Predictions of a model fitted to DFT for known or invented materials (not first-principles results).

With ML-r2SCAN, we obtain for MgBe$_{2}$Fe$_{8}$Ga (space group #160) an ω$_{p}$,max of 4.62 eV. With ML-r2SCAN, we obtain for Y3SiN (space group Cmcm) an ω$_{p}$,max of 4.11 eV.